Rough figures, taken from calculations and perturbed at random

crystal & space group & case & functional & remark & pair binding energy (positive = bound) for Sc$_{\mathrm{Hf}}^{•}$ + Ti$_{\mathrm{Hf}}^{×}$ → (Sc$_{\mathrm{Hf}}$-Ti$_{\mathrm{Hf}}$)$^{•}$ [eV] \\
\hline
HfO$_{2}$ & Pca2$_{1}$ & Ti–Sc defect pair (Ti$_{\mathrm{Hf}}$–Sc$_{\mathrm{Hf}}$) & approximate HSE & the host may rearrange around Sc_Hf–Ti_Hf(+1); the host may rearrange around Sc_Hf(+1) & 0.14 \\